Estimates, from a fitted model

Columns: ML-estimated refractive index n; ML-estimated energy gap [eV]; ML-estimated microhardness [GPa]
RbIBr2 1.82, 2.3, 0.405
Ba6Si5O16 1.71, 6.5, 5.3
CaK2S2O8 (C2/c, #15) 1.53, 7.8, 1.73
Rb2CuCl3.92Br0.08H4O2 1.63, 2.9, 1.50
Ba2MgV2(H2O5)2 1.86, 3.4, 3.98
AuZn2RbO3F2 1.80, 3.0, 3.80
Pb2CCl2S3 (P4/mbm, #127) 2.50, 2.7, 0.69
NaBaF3 (Pm-3m, #221) 1.46, 10.1, 1.05
Cd2Zn2Nb2Se4O21 1.91, 3.6, 4.41
Rb2Ba2S3O12 1.58, 7.5, 1.65
HoOBr 2.01, 5.6, 2.77
K2SiC3O9 1.55, 6.9, 2.85
MgK2O2 1.65, 4.3, 2.54
CaSe4O13 1.69, 4.3, 2.85
Dy0.94Bi0.06Cl3 1.84, 5.2, 0.96
Pb0.552Cd0.273Sr0.105Ca0.07F2 1.69, 5.5, 1.61